Values estimated by a neural network for real and hypothetical materials (not simulated directly)

LuSCl [R$\bar{3}$m, No. 166] by ML-r2SCAN meta-GGA => estimated volume deformation potential of the band gap a$_V$ 3.0 eV
Sr$_4$PNTe [Cmcm, No. 63] by ML-r²SCAN+rVV10 => estimated volume deformation potential of the band gap a$_V$ 2.4 eV
KGd$_2$Ag$_3$Se$_5$ (potassium gadolinium silver selenide) [Cmcm, No. 63] by ML-r²SCAN+rVV10 => estimated volume deformation potential of the band gap a$_V$ -0.6 eV
GeSeF2 [P21] by ML-r2SCAN meta-GGA => estimated volume deformation potential of the band gap a$_V$ 1.1 eV
KTl7Pb16I40 [R3m] by ML-r²SCAN+rVV10 => estimated volume deformation potential of the band gap a$_V$ 1.9 eV
Ge$_2$AsPO [P1, No. 1] by ML-r2SCAN meta-GGA => estimated volume deformation potential of the band gap a$_V$ 0.6 eV
ordered In$_{2.5}$Ga$_{0.5}$Cl$_4$ [F$\bar{4}$3m, No. 216] by ML-r²SCAN+rVV10 => estimated volume deformation potential of the band gap a$_V$ 3.1 eV
TlCuSiSe$_2$S$_8$ [P$\bar{4}$, No. 81] by ML-r2SCAN meta-GGA => estimated volume deformation potential of the band gap a$_V$ 0.3 eV
PbC$_{10}$N$_2$H$_8$I$_2$ [C2/m, No. 12] by ML-r²SCAN+rVV10 => estimated volume deformation potential of the band gap a$_V$ 2.2 eV
LaGa(SbO$_4$)$_2$ [P$\bar{3}$, No. 147] by ML-r2SCAN meta-GGA => estimated volume deformation potential of the band gap a$_V$ -2.2 eV
In$_{15}$Ir$_2$Ru$_3$O$_{20}$ (indium iridium ruthenium oxide) [Pccn, No. 56] by ML-r2SCAN meta-GGA => estimated volume deformation potential of the band gap a$_V$ -1.3 eV
BiEuPS$_4$ [Ama2, No. 40] by ML-r2SCAN meta-GGA => estimated volume deformation potential of the band gap a$_V$ 0.6 eV
LaNaOS [P4/nmm, No. 129] by ML-r2SCAN meta-GGA => estimated volume deformation potential of the band gap a$_V$ 0.6 eV
Ba$_2$Cu$_3$O$_5$ (barium copper oxide) [P$\bar{1}$, No. 2] by ML-r2SCAN meta-GGA => estimated volume deformation potential of the band gap a$_V$ -0.2 eV
Pr3SmMg8Te8Se6 [P3m1] by ML-r2SCAN meta-GGA (remark: 4f levels left out) => estimated volume deformation potential of the band gap a$_V$ 1.5 eV
C$_{14}$H$_{24}$AuCsN$_2$O$_6$Se$_2$ [P$\bar{1}$, No. 2] by ML-r²SCAN+rVV10 => estimated volume deformation potential of the band gap a$_V$ 0.6 eV